Approximate values: calculated results with some random noise added.

For Ga on Al's site next to a vacancy of Al in α-Al2O3 (R-3c) (remark: Ga_Al–v_Al can rearrange into a lower defect; v_Al can rearrange into a lower defect), the pairing energy (energy cost of separating the pair) for neutral pair from neutral constituents expected from approximate HSE06 is -0.8 eV.
Applied to vacancy-assisted diffusion of substitutional Al on Ga sites in gallium arsenide (GaAs) (charge state -3), approximate r2SCAN gives the E_m (3D) as 2.2 eV.
Entry for the orthorhombic perovskite-structured calcium titanate (001)–tin(100) interface: approximate r²SCAN+rVV10 with HSE06 band edges E_c − E_F at the interface = about 0.37 eV.
[approximate PBE0] The (-3/-1) CTL above the VBM for the H-Mg pair (Hᵢ–Mg_Zr) in monoclinic zirconium dioxide (P2₁/c) is 5.30 eV.
For a system consisting of Sb_Ge or Sb_Si at the interface between Si and the Si₀.₇₅Ge₀.₂₅(001) substrate (1.66×10¹⁴ per cm²) (remark: the alloy is an ordered stand-in), the approximate r2SCAN interface segregation energy E_seg with respect to bulk Si is 0.04 eV.
For a tin–oxygen divacancy (V_Sn–V_O) in rutile tin dioxide (remark: v_O–v_Sn can rearrange into a lower defect; v_Sn(0) can rearrange into a lower defect; the host may rearrange around v_Sn(0); v_Sn can rearrange into a lower defect), the approximate HSE06 pairing energy (energy cost of separating the pair) for neutral pair from neutral constituents is 4.2 eV.
For zinc oxide (112̄0) [P6₃mc] with a PdHg(101) [P4/mmm] overlayer (remark: this method failed a lab check: a barrier's change between two metals on one substrate), the E_F − E_v at the interface expected from approximate r²SCAN+rVV10 with HSE06 band edges is 1.53 eV.
The E_seg at the most stable site that approximate r2SCAN assigns to the Ag impurity in Pt at T = 500 K is about -0.32 eV.
Result for the bismuth telluride/indium monoselenide vdW heterojunction (remark: this method failed a lab check: barrier for holes), approximate r²SCAN+rVV10 with HSE06 band edges level, valence-band offset (InSe minus Bi₂Te₃): -0.50 eV.
According to approximate r2SCAN, the highest saddle-point energy for solute jumps for vacancy-assisted diffusion of substitutional C on O sites in wurtzite beryllium oxide (P6₃mc, charge state -2) (remark: At the highest saddle the closed shell isn't the lowest electronic state) equals about 5.45 eV.
Here the valence-band offset (SnSe₂ minus SiH) for the SiH/tin diselenide vdW heterojunction (remark: unreliable, as it has next to no gap; this method failed a lab check: barrier for holes) is given by approximate r²SCAN+rVV10 with HSE06 band edges as -0.98 eV.
For the Zn-In pair (Zn_Sn–In_Sn) in rutile tin dioxide (P4₂/mnm) (remark: the host may rearrange around In_Sn–Zn_Sn(0)), approximate HSE06 gives the pairing energy (energy cost of separating the pair) for (In_Sn-Zn_Sn)× formed from In_Sn× + Zn_Sn× as about 1.3 eV.
In approximate r2SCAN, the E(solute at interface) − E(solute in bulk In₀.₅Ga₀.₅As) associated with zinc substituted for gallium or indium at the interface between In₀.₅Ga₀.₅As and the InP(001) substrate (1.43×10¹⁴ per cm²) is about 0.0 eV.
Note that the approximate dielectric-dependent hybrid with spin–orbit coupling valence-band offset (K₀.₅Na₀.₅NbO₃ minus BaTiO₃) for a K₀.₅Na₀.₅NbO₃/barium titanate heterostructure grown on K₀.₅Na₀.₅NbO₃(001) is -0.6 eV.
Our approximate r²SCAN (Ansatz, on VASP's structure) estimate of the segregation energy with respect to a bulk site for sample 6 of the Si/amorphous Ti₀.₅₀Si₀.₅₀ junction with Si replaced by P at site 1 of the film (neighbour shell of 2 Ti and 4 Si) is about -0.61 eV.
For C substituting for Ge or Si at the Si₀.₇₅Ge₀.₂₅/Si(110) heterointerface (1.19×10¹⁴ per cm²) (remark: the alloy is an ordered stand-in), the change in the band discontinuities (Si₀.₇₅Ge₀.₂₅ minus silicon) expected from approximate r2SCAN is 0.00 eV.
Evaluating the conduction-band offset (GaN minus SrTiO₃) for the gallium nitride (110) [F4̄3m]/strontium titanate (110) [Pm3̄m] heterojunction with approximate r²SCAN+rVV10 with HSE06 band edges gives 1.17 eV.
